Estimated by a model fitted to DFT

We ran ML-predicted r²SCAN+rVV10 on a LiPd(10-11)/diiron boride (001) stack and found that its work of separation is 3.55 J/m2.
When a trichromium silicide (100)/Ba2Nb5O9(001) stack is calculated with ML-predicted r²SCAN+rVV10, the work of separation is 2.01 J/m2.